Wherever a method is named below, the value is a machine-learned estimate of what it would give, not a calculation or measurement. Some random noise has been added.

The estimated HSE06 hybrid DFT data give the pair binding energy for neutral pair from neutral constituents (isolated defects minus complex) for a substitutional C impurity at the Sc site adjacent to a substitutional Na impurity at the Sc site in cubic Sc$_2$O$_3$ (#206) as 4.74 eV.
The estimated r2SCAN+rVV10 number for the interfacial work of separation (both surfaces relaxed, impurity retained by the one that binds it more strongly) of the Na (110)/rock salt-type TaN (001) stack with P at 2/3 monolayer coverage between the layers (remark: this method has passed no lab check, and failed one on pairs that react) is 1.1 J/m2.
Note that the estimated HSE06 hybrid DFT Eb for neutral defects (isolated defects minus complex) for arsenic on the oxygen site neighboring bismuth on the oxygen site (As_O–Bi_O) in wurtzite BeO (P6₃mc) is 2.09 eV.
Property: impurity-modified work of separation; system: Pt$_3$Sn (111) bonded to Pd-terminated PdCoO$_2$ (0001) with 0.92 ML of Al in between (remark: not checked against measurements); estimated r2SCAN meta-GGA value: 3.6 J/m2.
Question: For In (body-centred tetragonal) on Ge (111) with the Te-on-Ge substitution at the interface (remark: an idealized interface), what is the segregation energy (best interface site versus semiconductor bulk, negative values favour pile-up) in estimated r2SCAN meta-GGA? Answer: -2.3 eV.
Here the trapping energy (energy released when the neutral cluster binds one more neutral interstitial) for the vacancy-centred Al2V cluster in Si after capturing the Sc interstitial is given by estimated HSE06 hybrid DFT as 1.9 eV.
Entry for an interface between Cr (bcc) and Si (001) containing P at a site normally held by Si (remark: an idealized interface): estimated r2SCAN meta-GGA best-site segregation energy (interface minus semiconductor interior) = -0.46 eV.
The association energy (> 0 is attractive) for neutral pair from neutral constituents that estimated HSE06 hybrid DFT assigns to an interstitial Ag atom adjacent to a Ge substitutional on Si (Ag_i–Ge_Si) in sinoite (disilicon dinitride oxide) is 0.73 eV.
For a system consisting of the Hf-Ge pair (Hf<sub>i</sub>–Ge<sub>Ca</sub>) in cubic calcium difluoride, the estimated HSE06 hybrid DFT binding energy (positive if they attract) (between neutral defects) is 2.7 eV.
The estimated r2SCAN+rVV10 value of the relaxed work of separation (impurity left on the energetically preferred surface) for the Ag (001)/Ta-terminated ε-TaN-type TaN (0001) boundary decorated with N impurities at 2.6e14 cm⁻² (remark: this method has passed no lab check, and failed one on pairs that react) is about 2.55 J/m2.
